Learned estimates of DFT results for possibly hypothetical materials (not calculations):

We ran ML-r2SCAN+rVV10 on the graphite–monolayer PdS₂ interface and found that its ideal work of separation (unrelaxed) is 0.31 J m⁻².
We ran ML-r2SCAN+rVV10 on monolayer PdSe2 on ZrSiSe and found that its ideal work of separation (unrelaxed) is 0.27 J m⁻².
When the Au(110)–monolayer WSSe (S side down) interface is calculated with ML-r2SCAN+rVV10, the ideal work of separation (unrelaxed) is 0.76 J m⁻².
We ran ML-r2SCAN+rVV10 on the IrTe₂–monolayer SnO interface and found that its ideal work of separation (unrelaxed) is 0.32 J m⁻².
When the Sb(01-12)–monolayer SnSe₂ interface is calculated with ML-r2SCAN+rVV10, the ideal work of separation (unrelaxed) is 0.38 J m⁻².
We ran ML-r2SCAN+rVV10 on monolayer WSSe (Se side down) on Ni(100) and found that its ideal work of separation (unrelaxed) is 1.26 J m⁻².
We ran ML-r2SCAN+rVV10 on the TiSe₂–monolayer PtS₂ interface and found that its ideal work of separation (unrelaxed) is 0.29 J m⁻².
We ran ML-r2SCAN+rVV10 on monolayer PdS2 on CoSi2(110) and found that its ideal work of separation (unrelaxed) is 1.70 J m⁻².
We ran ML-r2SCAN+rVV10 on the Rh(110)–monolayer MoSi₂N₄ interface and found that its ideal work of separation (unrelaxed) is 0.82 J m⁻².
When monolayer BiOI on TaSe2 is calculated with ML-r2SCAN+rVV10, the ideal work of separation (unrelaxed) is 0.24 J m⁻².
We ran ML-r2SCAN+rVV10 on the Os(10-10)–monolayer SnO interface and found that its ideal work of separation (unrelaxed) is 2.38 J m⁻².
We ran ML-r2SCAN+rVV10 on the Rh(100)–monolayer MoSSe (Se side down) interface and found that its ideal work of separation (unrelaxed) is 1.57 J m⁻².
When monolayer WSe2 on Ga(010) is calculated with ML-r2SCAN+rVV10, the ideal work of separation (unrelaxed) is 0.42 J m⁻².
We ran ML-r2SCAN+rVV10 on the Au(111)–monolayer WSSe (Se side down) interface and found that its ideal work of separation (unrelaxed) is 0.60 J m⁻².
When the Mo(111)–monolayer Sb₂Te₃ interface is calculated with ML-r2SCAN+rVV10, the ideal work of separation (unrelaxed) is 3.24 J m⁻².
We ran ML-r2SCAN+rVV10 on the Hf(0001)–monolayer Sb₂Te₃ interface and found that its ideal work of separation (unrelaxed) is 3.56 J m⁻².